Task: estimate the ML-r2SCAN meta-GGA result for FeCoSn [No. 11].
Answer: volume 15.5 A^3/atom

Task: estimate the ML-r²SCANh result for Cs2Rb2P2O7 [C2/m].
Answer: volume 19.1 A^3/atom

Task: estimate the ML-r²SCAN+U result for MgNiCoO₄ [No. 74].
Answer: volume 9.76 A^3/atom

Task: estimate the ML-r²SCANh result for CdSc2O4 [C2/m].
Answer: volume 12.6 A^3/atom

Task: estimate the ML-GGA-PBEsol result for Mg₅V [No. 189].
Answer: volume 20.6 A^3/atom

Q: What does ML-r²SCAN+U give for CsZrVF₇ [No. 52]?
A: The volume is 16.2 A^3/atom.

Q: What does ML-r²SCAN+rVV10 give for La₃InSn [No. 123]?
A: The volume is 32.3 A^3/atom.

Task: estimate the ML-r2SCAN meta-GGA result for NaWSi₂ [No. 11].
Answer: volume 17.9 A^3/atom